Estimates, from a fitted model

For each compound: ML-estimated longitudinal sound velocity [km/s]; ML-estimated shear modulus [gigapascals]; ML-estimated bulk modulus [GPa]
TiCoS: 7.0 90 149
Mn2Fe0.71Co1.29P2: 6.5 90 142
Si2As5Pd: 4.66 36 82
Ca2Si3Pd: 6.0 45 70
Cs8Zn13.2Au4.8Sb28: 3.03 18 34.1
LuNi0.91Co0.09Sb: 4.47 62 106
NbGeTe3: 3.14 23 42.4
Cr2CS: 6.9 100 171